Estimates, from a fitted model

# ML-estimated enthalpy of formation [eV/atom]; ML-estimated characteristic Debye temperature [kelvins]; ML-estimated bulk modulus B [GPa]; ML-estimated atomic volume Ω [Å³ per atom]; ML-estimated coefficient of thermal conductivity [W/mK]
ZrCl₄O₁₂: -0.56 260 22 14.85 2.07
ISF₃: -1.24 130 8 22.1 1.18
P6/mmm SB2: -0.33 810 100 10.68 71
Y₂Sn₂S₇: -1.36 300 62 22.1 1.07
Cu₁.₉₂O₀.₃₁₂Se₀.₄₆₈N₀.₃: -0.09 240 100 13.91 1.57
Co5B3: -0.26 590 240 8.68 24.1
NiS0.97Te0.03: -0.50 380 110 14.08 10.6
FeSeO₄: -1.18 370 55 13.06 3.57